| Compound | Space group | Case | Functional | Remark | Result |
|---|---|---|---|---|---|
| TaFeP | Pnma, No. 62 | (210)-oriented surface | ML-DFT (r2SCAN) | - | work function 4.38 eV |
| a-Y₂O₃–SiO₂ (40.8 mol% Y₂O₃, 59.2 mol% SiO₂) | - | - | ML-r²SCAN+rVV10 | a learned potential made the glass | Young's modulus 98 GPa |
| bilayer 1T′-MoNb₂ | - | - | ML-r²SCAN+rVV10 | this method failed a lab check | work of separation 0.407 J/m² |
| ilmenite-type MgTiO₃ (0001)/Pb (001) interface | - | - | ML-r²SCAN+rVV10 | this method failed a lab check | work of separation 0.50 J/m² |
| LaGa₂ contact to N-terminated diamond (001) | - | - | ML-r²SCAN with HSE06 band edges | this method failed a lab check | electron barrier 3.44 eV |
| Ba₂GaGe₃ | Fmmm, No. 69 | - | ML-DFT (r2SCAN) | - | formation energy -0.59 eV/atom |
| PrSbO₄ | P2₁/c, No. 14 | (010)-oriented surface | an ML model of the study of adsorption in HSE06+D4 (starting from r²SCAN's structures) | - | adsorption energy of CH3 by HSE06+D4 1.07 eV |
| Ni8FeS8 | Fm-3m | (100) surface | ML-DFT (r2SCAN) | - | adsorption energy of OOH by r2SCAN 3.88 eV |
| stannite Cu₂BeSnS₄ | - | substitutional lithium on the beryllium site (Li_Be), in the growth that favours it most | ML-r²SCAN with HSE06 band edges | further charges may be stable | formation energy with Fermi level in mid gap 0.25 eV |
| Na2Si2O5 | Ccc2 | - | ML-hybrid DFT (HSE06) | - | electronic permittivity 2.23 |
| InP/AlSb on Al0.0625Ga0.9375Sb(001) | - | - | ML-HSE06 + spin-orbit coupling | this method failed a lab check | electron barrier from the first layer into the second 0.98 eV |
| GeS₂ (germanium disulfide) | Ibam, No. 72 | substitutional nitrogen on the sulfur site (N_S) | an ML model of the study of a defect (r²SCAN+rVV10, against HSE06's band edges) | further charges may be stable | defect's formation energy in mid-gap, under the growth that favours it 3.06 eV |